Machine-learning estimates, not calculations

Compound & Functional & Remark & Result \\
\hline
P-3m1 ZrS2(0001) on R-3m CsICl2(11-20) & estimated r²SCAN+rVV10 & - & work of separation (WoS) 0.21 J/m² \\
Sn(100) on ScPO4(100) (zircon structure) & estimated r²SCAN+rVV10 & this method failed a lab check: a work of adhesion's change between two substrates & interfacial cleavage energy 0.4 J/m² \\
Sn(110)/As2Te3(201) & estimated r²SCAN+rVV10 & this method failed a lab check: work of separation & work of separation (WoS) 0.54 J/m² \\
TiRe(111)/K(110) & estimated r²SCAN+rVV10 & - & work of separation (WoS) 1.22 J/m² \\
Ti3InN(110)/TaSi2(10-10) & estimated r²SCAN+rVV10 & - & work of separation (WoS) 4.37 J/m² \\
ZrAl3(001)/SnO(001) & estimated r²SCAN+rVV10 & this method failed a lab check: work of separation & work of separation (WoS) 1.31 J/m² \\
TaSb2(10-1)/Al4CO4(010) & estimated r²SCAN+rVV10 & this method failed a lab check: work of separation & work of separation (WoS) 0.77 J/m² \\
YbHg(110)/ZrPtGe(100) & estimated r²SCAN+rVV10 & - & work of separation (WoS) 2.43 J/m² \\
Ta(110)/4H-type SiC(11−20) interface & estimated r²SCAN+rVV10 & this method failed its lab check & interfacial cleavage energy 4.25 J/m² \\
LiF(100)/TlSbTe2(11-20) & estimated r²SCAN+rVV10 & - & work of separation (WoS) 0.24 J/m² \\
AgCuS(010)/Na2O(110) & estimated r²SCAN+rVV10 & - & work of separation (WoS) 0.76 J/m² \\
Ca2GeO4(100)/Pr2O2S(0001) & estimated r²SCAN+rVV10 & - & work of separation (WoS) 0.93 J/m² \\
Ni(100)/SrY2O4(001) & estimated r²SCAN+rVV10 & this method failed a lab check: work of separation & work of separation (WoS) 1.59 J/m² \\
MoSi2(001)/Zr2Se(100) & estimated r²SCAN+rVV10 & - & work of separation (WoS) 1.92 J/m² \\
SrMg(111)/Ba3As2O8(0001) & estimated r²SCAN+rVV10 & this method failed a lab check: work of separation & work of separation (WoS) 1.03 J/m² \\
TiB2(10-11)/Hf2S(0001) & estimated r²SCAN+rVV10 & - & work of separation (WoS) 4.22 J/m² \\
SiO2(100) (P41212)/Pr2O2Te(101) & estimated r²SCAN+rVV10 & - & work of separation (WoS) 2.02 J/m² \\
Ti(0001)/Pt-terminated PtCoO2(0001) interface & estimated r²SCAN+rVV10 & this method has passed no lab check, and failed one on pairs that react & interfacial cleavage energy 7.88 J/m² \\
SrRuO3(010)/GdScO3(001) & estimated r²SCAN+rVV10 & this method failed a lab check: work of separation & work of separation (WoS) 2.21 J/m² \\
CoSi2(110)/Gd2O3(110) & estimated r²SCAN+rVV10 & this method failed a lab check: work of separation & work of separation (WoS) 1.55 J/m² \\
Pm-3m FeNi3(100) on Pm-3n V3Ge(100) & estimated r²SCAN+rVV10 & - & work of separation (WoS) 4.99 J/m² \\
Pnma NiSi(001) on Pm-3m TmMg(110) & estimated r²SCAN+rVV10 & - & work of separation (WoS) 3.26 J/m² \\
P6/mmm LaCu2(0001) on Fm-3m NdTe(100) & estimated r²SCAN+rVV10 & - & work of separation (WoS) 1.59 J/m² \\
BeTe(111)A/Mg2Sn(111) & estimated r²SCAN+rVV10 & - & work of separation (WoS) 0.78 J/m² \\
Hf2Te(001)/HfS3(001) & estimated r²SCAN+rVV10 & this method failed a lab check: work of separation & work of separation (WoS) 1.18 J/m² \\
YGe(111)/Ni3Ge(100) & estimated r²SCAN+rVV10 & - & work of separation (WoS) 3.74 J/m² \\
R-3m SrSn2As2(0001) on P42/mnm MoO2(101) & estimated r²SCAN+rVV10 & - & work of separation (WoS) 0.86 J/m² \\
AlB2(10-12)/FeSi(100) & estimated r²SCAN+rVV10 & this method failed a lab check: work of separation & work of separation (WoS) 3.62 J/m² \\
NiAl(110)/LaGaO3(010) interface & estimated r²SCAN+rVV10 & this method failed a lab check: a work of adhesion's change between two substrates & interfacial cleavage energy 2.02 J/m² \\
HfPdSn(110)/CuInO2(01-12) & estimated r²SCAN+rVV10 & - & work of separation (WoS) 2.31 J/m² \\
NdCd(110)/SnO2(100) & estimated r²SCAN+rVV10 & this method failed a lab check: work of separation & work of separation (WoS) 3.53 J/m² \\
C2/m Ni3Sn4(001) on R-3m AgInO2(01-12) & estimated r²SCAN+rVV10 & this method failed a lab check: work of separation & work of separation (WoS) 1.19 J/m² \\